Crystal; Space group; System; Theory; Remark; Result
a-In2O3-WO3-ZnO-SnO2 (25.4 mol% WO3, 18.3 mol% ZnO and 15.5 mol% SnO2, balance In2O3); -; -; ML-r²SCAN+rVV10; a learned potential made the glass; energy of formation ΔEf -1.9 eV atom⁻¹
GdLuO3; Cc; (110) surface; ML-r²SCAN+U; -; ionization potential 5.1 eV
I4/mmm ZrH2(101) on top of Fm-3m Co2MnAl(110), lattice match 3; -; -; ML-r²SCAN+rVV10; this method failed a lab check; work of separation W_sep 3.1 J/m2
monoclinic CuInHfS3; P21/m; In–Hf antisite pair, charge: 0; ML-r2SCAN; -; formation energy of a close antisite pair 2.1 eV
ScB2 on BP(110); -; -; ML-r²SCAN with HSE06 band edges; this method failed a lab check; Ec − EF at the interface 1.3 eV
Rh(111) coating on Zr-terminated CaZrO3(010); -; -; ML-r²SCAN+rVV10 with HSE06 band edges; -; Ec − EF at the interface 2.7 eV
SbPO4; P21/c; (001) surface, from the bulk band edges; ML-HSE06; -; ionization potential 7.7 eV
SrAgBr2Cl; C2/c; -; ML-r²SCAN+rVV10; -; electron band mass 0.4 m_e
monoclinic C3H16As2N2O8; C2/c; -; ML-r2SCAN; -; electron band mass 0.8 m_e
Fe(110) on SiC(10−10) (4H structure); -; -; ML-r²SCAN+rVV10; this method failed a lab check; work of separation W_sep 3.7 J/m2
Ag2SbInSe4; Pmn21; (110) surface; ML-r2SCAN; -; surface energy per unit area 0.2 J/m2
trigonal Sr3CoSb2O9; P-3m1; -; ML-r²SCAN+U; -; electron band mass 0.3 m_e
tetragonal MgCoGe; P4/nmm; Mg–Co antisite pair, charge: 0; ML-r2SCAN; -; formation energy of a close antisite pair 2.0 eV
SrSnO3–CaSnO3 heterointerface on SrTiO3(001); -; -; an ML model of a dielectric-dependent hybrid + SOC; this method failed a lab check; ΔEv (first layer relative to the second layer) 0.1 eV
Zr3Rh4Ga8; Fm-3m; (100) surface; ML-r2SCAN; -; surface energy per unit area 1.6 J/m2
tetragonal Cu2BeSnSe4(001) surface; I-42m; -; ML-r2SCAN; -; ionization potential 4.8 eV
K(110) coating on La-terminated La2SiO5(010); -; -; ML-r²SCAN+rVV10 with HSE06 band edges; -; Ec − EF at the interface 1.3 eV
monoclinic CaInCo2O6; Pc; -; ML-r²SCAN+U; -; G 89 GPa
amorphous As18Sn57Te25; -; -; ML-r²SCAN with HSE06's shift; "a learned potential made the glass; this method failed a lab check"; estimated optical band gap Eg from the Tauc plot 0.3 eV
Pm-3m PrMg(110) on top of Pnma LaCrO3(001); -; -; ML-r²SCAN+rVV10; this method failed a lab check; work of separation W_sep 2.6 J/m2
monoclinic AlV6InO18; C2/c; -; ML-GW (G0W0 from r²SCAN); -; estimated bandgap 4.6 eV
Mg3ZnO4; R-3m; -; ML-r²SCAN+U; -; formation energy per atom -2.7 eV atom⁻¹
amorphous Ta2O5-doped ZrO2 (7.5 mol% Ta2O5); -; -; ML-r²SCAN+rVV10; a learned potential made the glass; density ρ 6.0 g/cm^3
Pm-3m LiTl(110) on R-3c Ga2O3(0001), fit 3; -; -; ML-r²SCAN+rVV10 with HSE06 band edges; this method failed a lab check; Ec − EF at the interface 0.7 eV
cubic Ta6SnBi(110) surface; Pm-3; -; ML-PBEsol; -; surface energy per unit area 2.1 J/m2
Fm-3m Na2Te(111) covered by Fm-3m Co(110); -; -; ML-r²SCAN+rVV10 with HSE06 band edges; this method failed a lab check; Ec − EF at the interface 0.3 eV
rhombohedral ZnAs2Br2(10-17) surface; R-3m; from the bulk band edges; ML-HSE06; -; ionization potential 5.9 eV
Cr(100)–1L-GaSe interface; -; -; ML-r²SCAN+rVV10; -; energy per unit area to separate the interface into unrelaxed slabs 4.2 J/m2
monoclinic C10H14CrN2NaO8; C2/c; -; ML-r²SCAN+rVV10; -; electron band mass 17 m_e
a-Si0.55H0.23B0.14C0.08 (mass density 2.402 g cm⁻³); -; -; ML-r²SCAN+rVV10; a learned potential made the glass; elastic modulus (E) 127 GPa
tetragonal Sc5In4Ga(210) surface; P4/mmm; -; ML-r2SCAN; -; r²SCAN adsorption energy of NH3 -1.1 eV
orthorhombic CdAl2Ge2O8; Imm2; -; ML-r2SCAN; -; electron band mass 0.4 m_e